Estimates for ideal, clean interfaces

## Zr(0001) grown on VH2(110)
estimated r2SCAN+rVV10 results
work of separation (WoS): 3.36 J/m²

## P4/mbm YB4(110) on Fm-3m ThP(100)
estimated r2SCAN+rVV10 results
work of separation (WoS): 2.21 J/m²

## Fd-3m YNi2(100) on P-3m1 HfTe2(0001)
estimated r2SCAN+rVV10 results
work of separation (WoS): 1.45 J/m²

## Pm-3m YMg(100) on I41/a BaMoO4(001)
estimated r2SCAN+rVV10 results
remark: this method failed a lab check: work of separation
work of separation (WoS): 2.53 J/m²

## YbHg(100) grown on Ni3Ge(111)
estimated r2SCAN+rVV10 results
work of separation (WoS): 2.97 J/m²

## Dy(10-10) grown on MgS(100)
estimated r2SCAN+rVV10 results
remark: this method failed a lab check: work of separation
work of separation (WoS): 1.03 J/m²

## BiTi8O7(010) grown on HgCdO2(11-1)
estimated r2SCAN+rVV10 results
remark: this method failed a lab check: work of separation
work of separation (WoS): 2.07 J/m²

## I-42m NiSi3P4(100) on C2/c BiVO4(010)
estimated r2SCAN+rVV10 results
work of separation (WoS): 0.96 J/m²